Approximate values from a learned model for possibly hypothetical materials

crystal  space group  case  method  remark  result
amorphous Hf59Fe41 oxynitride with 50% N  -  -  ML-r²SCAN+rVV10  a learned potential made the glass  Young's modulus 145 GPa
LaY5Al6  Immm  (010) surface  ML-DFT-r2SCAN  -  electron work function 3.42 eV
La8As5S3  #166  -  ML-r²SCAN+rVV10  -  plasma energy ħω_p 3.87 eV
Y  #194  dilute-limit Ti incorporation  ML-DFT-r2SCAN  -  ΔH_sol (elemental solute reference) 0.76 eV
Pt3CTe  #147  (0001) surface plane  ML-DFT-r2SCAN  -  O adsorption energy (r2SCAN) 2.06 eV
Zr3Co2Ga3  Cmcm  -  ML-DFT-r2SCAN  -  plasma energy ħω_p 2.34 eV
Sc2MgS4  #62  (001) surface plane, from the bulk band edges  ML-DFT-HSE06  -  ionisation energy 6.77 eV
MoW3Sc6  #11  -  ML-DFT-r2SCAN  -  bulk elastic modulus 103 GPa